Estimates, from a fitted model

For each compound: ML-estimated fundamental band gap [eV]; ML-estimated mean atomic volume [Å³/atom]
BiOBr0.9I0.1 is 2.29, 21.3
In0.9Ga0.1As is 0.48, 27.3
Cd0.16Hg0.84S is 1.29, 24.8
Cd3NaS6Ta is 2.26, 22.3
Ni3BAsO7 is 3.73, 10.11
Ba3Cu2O5S2Sc2 is 3.00, 16.75
K0.97Rb0.03AlSe2 is 3.46, 28.4
BaMn0.95Cd0.05N3 is 1.00, 15.34
In0.9Ga0.1N is 1.12, 14.98
Ti0.9Hf0.1S2 is 0.79, 19.51
Ce2Ge2O7 is 3.22, 13.77
PdZnGeSe4 is 1.37, 23.6
Sb1.98Mg3Te0.02 is 0.85, 26.3
Cs1.92Rb0.08Te (P21/c) is 3.29, 51.2
As2CuS8Tl4 is 1.41, 25.4
MnAl1.95Fe0.05O4 is 4.40, 9.95
Na2Ag2Sn0.25Ge0.75S4 is 2.52, 22.5
ZnIn2Se3.7Te0.3 is 1.78, 27.3
In2MgSb2Te7 is 0.64, 32.1
DyLaO3 is 5.45, 15.28
Bi4H2Mg8O is 0.43, 21.2
ZnGe0.96Sn0.04P2 is 1.99, 20.2
Lu0.47Ho0.53VO4 is 3.66, 13.10
CdTe0.6Se0.4 is 1.38, 31.1